Estimates for ideal, clean interfaces

Y(0001) on top of CaF$_{2}$(111) by ML-r2SCAN+rVV10 (remark: this method failed a lab check: a work of adhesion's change between two substrates) => interfacial work of separation 0.72 J/m2
film of KMgF$_{3}$(110) on NaN$_{3}$(11-20) by ML-r2SCAN+rVV10 => interfacial work of separation 0.67 J/m2
La(111) on top of Y-ended YB$_{2}$(0001) by ML-r2SCAN+rVV10 (remark: this method has passed no lab check, and failed one on pairs that react) => interfacial work of separation 1.73 J/m2
film of ZrC(100) on SrSi$_{6}$N$_{8}$(100) by ML-r2SCAN+rVV10 (remark: this method failed a lab check: work of separation) => interfacial work of separation 2.54 J/m2
I4/mcm Nb5Si3(110) on P63/mmc Zn(0001) by ML-r2SCAN+rVV10 => interfacial work of separation 3.29 J/m2
film of Co$_{2}$FeAl(111) on hexagonal NbN(10-10) by ML-r2SCAN+rVV10 => interfacial work of separation 2.85 J/m2
P6/mmm ZrB2(0001) on P6/mmm NbAu2(10-10) by ML-r2SCAN+rVV10 => interfacial work of separation 6.31 J/m2
film of Os(10-10) on TaO$_{2}$(101) by ML-r2SCAN+rVV10 => interfacial work of separation 3.56 J/m2